Estimated by a model fitted to DFT

Q: What does ML-HSE06 give for an extra, interstitial O atom next to an O atom at an interstitial site in diamond-cubic Ge [Fd-3m]?
A: The binding energy of the neutral pair is 0.6 eV.

Q: What does ML-estimated HSE06 give for Ga migration by the vacancy mechanism in Si [Fd-3m] (diamond-cubic, on Si's site, paired with a vacancy of Si, charge -2)?
A: The migration energy is 1.24 eV.

Task: estimate the ML-estimated HSE06 result for the Cu_i defect and Re at a site normally held by Hf side by side in monoclinic HfO2 (remark: shallow levels aren't counted).
Answer: 0/-1 ionization level above the VBM 4.73 eV

Q: What does surrogate HSE06 give for the Zn_Y substitutional defect as a nearest neighbour of As substituting for Y in bixbyite Y2O3 (remark: shallow levels aren't counted)?
A: The +3/+2 charge-state transition energy above the VBM is 0.49 eV.

Q: What does estimated HSE06 give for Sc on the Al sublattice and the O monovacancy side by side in α-Al2O3?
A: The binding energy (positive if they attract) (Sc_Al(0) + v_O(+2) → Sc_Al–v_O(+2)) is 0.36 eV.

Task: estimate the surrogate HSE06 result for a single Al atom replacing Cd as a nearest neighbour of a single Br atom replacing Te in zinc-blende CdTe (remark: shallow levels aren't counted).
Answer: +2/0 transition level relative to the CBM (downward) 0.1 eV

Task: estimate the ML-predicted HSE06 result for a complex of a Cl interstitial and interstitial Ga in wurtzite GaN (remark: shallow levels aren't counted).
Answer: +4/+3 level, VBM-referenced 0.9 eV

Q: What does ML-HSE06 give for the 1NN complex of Al substituting for Si with substitutional In on the Si site in 4H-SiC?
A: The binding energy (positive if they attract) (Al_Si(0) + In_Si(0) → Al_Si–In_Si(0)) is 0.32 eV.

Q: What does ML-predicted HSE06 give for a nearest-neighbor pair of molybdenum in place of one zirconium atom and a Fe_Zr substitution in monoclinic ZrO2 [P21/c] (remark: shallow levels aren't counted)?
A: The ε(+2/+1) above the valence band maximum is 0.88 eV.

Task: estimate the estimated HSE06 result for a nearest-neighbor pair of substitutional Ge on the B sublattice and a C_B substitution in hexagonal BN (remark: shallow levels aren't counted).
Answer: 0/-1 level relative to the VBM 4.88 eV

Q: What does ML-predicted r2SCAN give for F migration by the vacancy mechanism in Au [Fm-3m] (fcc, on Au's site, paired with a vacancy of Au)?
A: The diffusion barrier is 0.44 eV.

Q: What does ML-estimated HSE06 give for Zn substituting for Sc immediately neighbouring W substituting for Sc in cubic Sc2O3 [Ia-3] (remark: shallow levels aren't counted)?
A: The thermodynamic +1/0 level above the valence band is 3.4 eV.